Estimated by a model fitted to DFT

* ZrSiO4 (I41/amd), nearest-neighbor pair of a Be_Zr substitution and Al substituting for Zr: surrogate HSE06 (remark: shallow levels aren't counted) transition level above valence band (-2/-3) 1.92 eV
* diamond, S_C substitutional defect immediately neighbouring substitutional Re on the C site: ML-estimated HSE06 (remark: shallow levels aren't counted) ε(+1/0) referenced to the valence band edge 3.49 eV
* monoclinic ZrO2 (P21/c), In at a Zr site paired with N in place of one O atom: estimated HSE06 (remark: shallow levels aren't counted) ε(+6/+4) − E_V 0.33 eV
* monoclinic HfO2, 1NN complex of the Ti_Hf substitutional defect with the Ni interstitial: ML-predicted HSE06 (remark: shallow levels aren't counted) +1/0 ionization level above the VBM 3.16 eV
* wurtzite ZnO, La_Zn-N_O pair: surrogate HSE06 (remark: shallow levels aren't counted) transition level above valence band (+1/0) 0.91 eV
* litharge-type SnO, Y on Sn's site next to interstitial N: estimated HSE06 (remark: shallow levels aren't counted) energy of the +2/0 transition above the valence band top 0.01 eV
* α-Al2O3, Re_Al-Fe_i pair: ML-estimated HSE06 (remark: shallow levels aren't counted) +5/+4 level relative to the VBM 0.8 eV
* quartz-type GeO2, beryllium substituting for germanium beside aluminum on the germanium site: ML-estimated HSE06 (remark: shallow levels aren't counted) +2/+1 ionization level above the VBM 0.06 eV
* zircon-type HfSiO4, As occupying one O site next to Ti substituting for Si: estimated HSE06 (remark: shallow levels aren't counted) position of the +5/+3 level above the VBM 1.05 eV
* indium gallium zinc oxide (#10), complex formed by vanadium at an interstitial site and a Sn-on-In substitution, an ordered alloy: ML-estimated HSE06 (remark: shallow levels aren't counted) triple donor level (3+/2+) above E$_v$ 2.11 eV
* bulk 2H-WS2, F_S-Cu_i complex: surrogate HSE06 (remark: shallow levels aren't counted) thermodynamic +1/0 level above the valence band 0.44 eV
* A-La2O3, complex of a Ge_La substitution and a Se_O substitution: ML-estimated HSE06 (remark: shallow levels aren't counted) transition level above valence band (-1/-3) 4.47 eV